Machine-learning estimates, not calculations

At the ML-r2SCAN+rVV10 level, Pnma Ca₂Si (100) covered by Fddd TiGe₂ (010) (remark: this method failed a lab check: work of separation) shows a work per unit area to separate the interface into two free surfaces of 1.54 J/m^2.
According to ML-r2SCAN+rVV10, Fm-3m ZrB12(100) on Pbca HfO2(010) (remark: this method failed a lab check: work of separation) has a work per unit area to separate the interface into two free surfaces of 2.76 J/m^2.
According to ML-r2SCAN+rVV10, Im3̄m Nb (110) covered by P2₁3 PdGa (111) has a work per unit area to separate the interface into two free surfaces of 3.63 J/m^2.
According to ML-r2SCAN+rVV10, P6₃mc InN (112̄0) covered by P4/mmm BaNb₄O₆ (001) (remark: this method failed a lab check: work of separation) has a work per unit area to separate the interface into two free surfaces of 2.05 J/m^2.
At the ML-r2SCAN+rVV10 level, AgMg (110) on B-terminated Ta₂B (001) (remark: this method has passed no lab check, and failed one on pairs that react) shows a reversible work per unit area to separate the interface into two free surfaces of 2.62 J/m^2.
According to ML-r2SCAN+rVV10, Immm V3B4(110) on Pm-3m SmRh(110) has a work per unit area to separate the interface into two free surfaces of 3.36 J/m^2.
At the ML-r2SCAN+rVV10 level, P3̄m1 SrZn₂As₂ (0001) covered by Pm3̄m HoMg (110) (remark: this method failed a lab check: work of separation) shows a work per unit area to separate the interface into two free surfaces of 1.9 J/m^2.
According to ML-r2SCAN+rVV10, P42/mnm IrO2(101) on Pm-3m YbIn(111) has a work per unit area to separate the interface into two free surfaces of 3.36 J/m^2.